ML estimates for real and hypothetical materials

Compound  Symmetry  Theory  mh* [m_e]
nickel tungsten oxide (NiWO4)  Pmn21  ML-r2SCAN+U  3.2